Surrogate-model predictions

P42/nmc ZrO2(001) on F-43m BeSe(110) by ML-estimated r2SCAN+rVV10 -> W_sep 1.5 J/m2
P-6m2 NbN(10-10) on Fmmm Rb2P3(111) by ML-estimated r2SCAN+rVV10 (remark: this method failed a lab check: work of separation) -> W_sep 0.8 J/m2
YSb (100) on a VB2 (10-12) substrate by ML-estimated r2SCAN+rVV10 -> W_sep 2.5 J/m2
Ba2PbO4 (001) on a BeS (100) substrate by ML-estimated r2SCAN+rVV10 -> W_sep 1.7 J/m2
YH2 (111) on an Ag2F (01-11) substrate by ML-estimated r2SCAN+rVV10 -> W_sep 2.5 J/m2
Mo3Te4 (10-11) on a Ti (0001) substrate by ML-estimated r2SCAN+rVV10 -> W_sep 2.5 J/m2
Ni (001)/B-ended Mo2B (001) interface by ML-estimated r2SCAN+rVV10 (remark: this method has passed no lab check, and failed one on pairs that react) -> W_sep 4.5 J/m2
Ti3O (0001) on a PdGe (101) substrate by ML-estimated r2SCAN+rVV10 -> W_sep 3.9 J/m2